# Neural-network predictions

Within ML-r2SCAN meta-GGA, monoclinic NaGd3SiS7 (space group C2) (remark: without LO-TO splitting) is found to have a highest-frequency Γ mode without LO–TO splitting of 539 1/cm.

Within ML-r2SCAN meta-GGA, CoGe2F11 (space group Ibam) (remark: without LO-TO splitting) is found to have a highest-frequency Γ mode without LO–TO splitting of 771 1/cm.